1. Hf4Si7 (space group No. 20): ML-r2SCAN Drude plasma frequency 3.84 eV